| Compound | Space group | Functional | Result |
|---|---|---|---|
| Lu2HfCr3HO8 | Pmc21 | ML-HSE06, on the structure from r²SCAN+U | clamped-ion dielectric permittivity ε(∞) 5.0 |
| C16H8N4Se | #4 | ML-r2SCAN | electronic dielectric permittivity εel (r2SCAN meta-GGA) 3.8 |
| PtCaSiO5 | #19 | ML-r2SCAN | electronic dielectric permittivity εel (r2SCAN meta-GGA) 5.1 |
| ZrK2Si2O7 | #13 | ML-HSE06 | clamped-ion dielectric permittivity ε(∞) 2.8 |
| HfBa2S4 | #139 | ML-HSE06 | clamped-ion dielectric permittivity ε(∞) 5.8 |
| TiPbO3 | #55 | ML-HSE06 | clamped-ion dielectric permittivity ε(∞) 6.2 |
| RbLa3Hf4Sb2Te2O24 | P1 | ML-r2SCAN | clamped-ion dielectric permittivity ε(∞) 3.8 |
| WOCl4 | #79 | ML-r²SCAN and r²SCAN+rVV10 | clamped-ion dielectric permittivity ε(∞) 4.1 |
| Tl2FrF7 | #65 | ML-r²SCAN and HSE06 | clamped-ion dielectric permittivity ε(∞) 2.6 |
| Co2BaO4 | #227 | ML-HSE06 | clamped-ion dielectric permittivity ε(∞) 5.0 |
| ZrNd2Se5 | #62 | ML-HSEsol | clamped-ion dielectric permittivity ε(∞) 9 |
| YLuGaAlO6 | I41/a | ML-HSE06 | clamped-ion dielectric permittivity ε(∞) 3.7 |
| Tb3BC3N6F6 | #148 | ML-HSE06 | clamped-ion dielectric permittivity ε(∞) 2.9 |
| HfGeO4 | I41/amd | ML-r²SCAN0 | clamped-ion dielectric permittivity ε(∞) 3.5 |
| PbLi3KSe4 | #2 | ML-r2SCAN | clamped-ion dielectric permittivity ε(∞) 5.2 |
| Mo2MgO4 | #227 | ML-PBEsol+U | clamped-ion dielectric permittivity ε(∞) 5.1 |
| SeF8 | #148 | ML-r2SCAN | electronic dielectric permittivity εel (r2SCAN meta-GGA) 2.1 |
| Zr2ScInCd2N6 | #1 | ML-r2SCAN | electronic dielectric permittivity εel (r2SCAN meta-GGA) 8 |
| Pb3Os4Ga6Ca2O24 | #2 | ML-r²SCAN and HSE06 | clamped-ion dielectric permittivity ε(∞) 6.5 |
| SrAl(GaO3)F2 | P-62c | ML-HSE06 | clamped-ion dielectric permittivity ε(∞) 2.7 |
| Cd3Zn9MgCa3S16 | #121 | ML-r2SCAN | clamped-ion dielectric permittivity ε(∞) 4.9 |
| LiGaO2 | P-3m1 | ML-r2SCAN | clamped-ion dielectric permittivity ε(∞) 3.1 |
| BaMg2FeH8 | P-3m1 | ML-r2SCAN | clamped-ion dielectric permittivity ε(∞) 4.2 |
| TlGaSe2 | C2/c | ML-r2SCAN | electronic dielectric permittivity εel (r2SCAN meta-GGA) 7.7 |